Throughout this document, values are a machine-learned model's estimates of what the named functional would produce, not calculations or measurements. Some random noise has been added.

Method: ML-HSE06 hybrid DFT; property: binding energy E_b (positive means attraction) for neutral defects; structure: the H_i-Pt_Ge complex in diamond-cubic Ge (#227); value: 1.68 eV.
Question: For the Bi-Co pair (Bi_{As}–Co_{i}) in zinc-blende gallium arsenide, what is the pair binding energy (neutral pair from neutral constituents, > 0 is attractive) in ML-HSE06 hybrid DFT? Answer: about -0.4 eV.
Our ML-HSE06 hybrid DFT estimate of the neutral-state binding energy for a pair of adjacent defects in monolayer MoS₂ comprising Li substituting for Mo and an adsorbed N atom is 1.59 eV.
Our ML-r2SCAN meta-GGA estimate of the solute segregation energy (energy with the dopant at its preferred interface site less that with it in the semiconductor) for a single Mg atom replacing Si at an interface site in the Gd/SiGe(001) stack (remark: an idealized interface) is about -2.2 eV.
ML-HSE06 hybrid DFT binding energy (positive if bound) for neutral defects for interstitial Cu next to interstitial Hf in rutile SnO2 (P42/mnm): -0.7 eV.
With the ML-r2SCAN meta-GGA functional, the segregation energy per dopant atom for substitutional S on the Ge site sitting between the C₄₉-TiSi₂ film and the Ge(001) surface (remark: an idealized interface) works out to -3.9 eV.
Using ML-HSE06 hybrid DFT, we find that the trap binding energy (last interstitial only, all species neutral, positive if trapped) for the complex formed when the Zr_i defect joins a vacancy decorated with four Te on adjacent substitutional sites in diamond-cubic Ge (Fd-3m) is about 1.2 eV.
We consider P on O's site next to interstitial S in HfSiO4 (I41/amd), for which the ML-HSE06 hybrid DFT E$_{b}$ (isolated defects minus complex) for neutral defects is 2.8 eV.
With exchange and correlation described by ML-r2SCAN meta-GGA, the minimum segregation energy (interface minus semiconductor interior, at the most favourable site) for an interface between Sb and Si(110) containing Be on a host lattice site (remark: an idealized interface) is -0.8 eV.
The ML-HSE06 hybrid DFT number for the binding energy (positive if they attract) (between neutral defects) of the Mo$_\text{Ga}$-W$_\text{i}$ complex in GaSb (gallium(III) antimonide) is about 1.9 eV.
ML-r2SCAN meta-GGA solute segregation energy (energy with the dopant at its preferred interface site less that with it in the semiconductor) for an interstitial Sc atom at the interface of Pt₂Si on SiGe(001) (remark: an idealized interface): -1.8 eV.
Note on Mo_La–v_La in rhombohedral LaAlO₃: binding energy (positive if they attract) (between neutral defects) with ML-HSE06 hybrid DFT is 1.2 eV.
The ML-r2SCAN meta-GGA functional places the interfacial segregation energy (energy at the preferred interface site, taking the semiconductor interior as zero) for an extra Co atom between lattice sites where Hf₃Si₂ meets Si(111) (remark: an idealized interface) at -2.8 eV.
We consider the Co–Zr complex (Co_i–Zr_Ge) in α-Ge, for which the ML-HSE06 hybrid DFT binding energy (positive if they attract) (between neutral defects) is about 1.8 eV.
